Estimates from a network trained on simulations for known or invented materials.

When SrZrN2(10-14) [R-3m] with a SiO2(110) [I-42d] overlayer is calculated with ML-r²SCAN+rVV10 with HSE06 band edges, the valence band offset (SiO2 relative to SrZrN2) is -4.07 eV.
When AlAgAuPd in P4mm is calculated with ML-DFT-r2SCAN, the formation enthalpy is -0.44 eV/atom.
We ran ML-r²SCAN with HSE06 band edges on Gd3Si5 deposited on O-terminated diamond(110) (remark: this method failed a lab check; 4f levels left out) and found that its n-SBH is 2.49 eV.
When lanthanum in tungsten at 550 K is calculated with ML-DFT-r2SCAN, the Gibbs free energy of grain boundary segregation is -2.70 eV.
We ran ML-DFT-r2SCAN on amorphous Co71Ti15W10Mo4 (remark: a learned potential made the glass) and found that its ρ is 9.67 g/cm^3.
When GdB2 deposited on BAs(001) is calculated with ML-DFT-r2SCAN, the γ_int is 0.67 J m-2.
We ran an ML model of a dielectric-dependent hybrid with spin–orbit coupling on the BiScO3–La0.5Bi0.5GaO3 heterointerface grown on SrHfO3(001) (remark: this method failed a lab check) and found that its conduction band offset (La0.5Bi0.5GaO3 relative to BiScO3) is 0.37 eV.
We ran ML-r²SCAN+rVV10 on UYSb(110) surface in I4/mmm and found that its work function φ is 3.38 eV.
When Ir5Au3Y2 in Pnma is calculated with ML-DFT-r2SCAN, the rigidity modulus is 64 GPa.
We ran ML-r²SCAN+rVV10 on P-3m1 HfS2(0001) on R-3m Ba2NF(0001) (remark: this method failed a lab check) and found that its work of separation is 0.69 J m-2.
When ErFe2Al2C in P4/mmm is calculated with ML-DFT-r2SCAN, the formation enthalpy is -0.31 eV/atom.
When the (011) surface of Ca4PtGe3 in Pmm2 is calculated with ML-DFT-PBEsol, the surface formation energy is 0.78 J m-2.
When RuMgY4N4 in P4/mmm is calculated with ML-DFT-HSE06, the predicted bandgap is 0.00 eV.
When Zn2CdS3(010) surface in Imm2 is calculated with ML-DFT-r2SCAN, the ionization potential is 6.35 eV.
We ran ML-DFT-r2SCAN on PbAs(110) surface in C2/m and found that its ionization potential is 4.32 eV.
When PdScAlTe5 in P3m1 is calculated with ML-r²SCAN+rVV10, the bulk modulus K is 35.2 GPa.